Surrogate-model predictions for materials that may not exist

ML-r²SCAN+rVV10 run on Se24H20O2V8S16 (P-1), (10-1) surface finished: valence band maximum below the vacuum level = 5.25 eV
ML-r²SCAN+rVV10 run on HgBe2CaTeS3(011) surface (#2) finished: valence band maximum below the vacuum level = 5.90 eV
ML-r2SCAN run on CaO (F-43m), (110) surface finished: valence band maximum below the vacuum level = 3.91 eV
ML-r²SCAN+rVV10 run on Zn3Ge3W8S22 (R-3m), (10-11) surface finished: valence band maximum below the vacuum level = 5.09 eV
ML-r2SCAN run on Nb2Co2CaO9(110) surface (#36) finished: valence band maximum below the vacuum level = 6.20 eV
ML-r²SCAN+rVV10 run on CaSnS2 (P4/mmm), (110) surface finished: valence band maximum below the vacuum level = 3.85 eV
ML-r²SCAN+D4 run on LiZnSiO4H(001) surface (#4) finished: valence band maximum below the vacuum level = 6.85 eV
ML-r²SCAN+rVV10 run on N5H4(001) surface (#11) finished: valence band maximum below the vacuum level = 6.01 eV
ML-r2SCAN run on CoSr2C4(010) surface (#2) finished: valence band maximum below the vacuum level = 2.27 eV
ML-r2SCAN run on C8H18N2NiS2(010) surface (#7) finished: valence band maximum below the vacuum level = 3.87 eV
ML-r²SCAN+D4 run on SbPO3(010) surface (#14) finished: valence band maximum below the vacuum level = 6.19 eV
ML-r2SCAN run on CdSr2Si13Sb2As9(010) surface (#2) finished: valence band maximum below the vacuum level = 4.44 eV
ML-r2SCAN run on ZnBeP4(110) surface (#33) finished: valence band maximum below the vacuum level = 5.23 eV
ML-r2SCAN run on HgSr2S3(210) surface (#62) finished: valence band maximum below the vacuum level = 4.80 eV
ML-r²SCAN+rVV10 run on MoSnSe5(331) surface (#5) finished: valence band maximum below the vacuum level = 5.44 eV
ML-r2SCAN run on C14H8O2(100) surface (#14) finished: valence band maximum below the vacuum level = 5.09 eV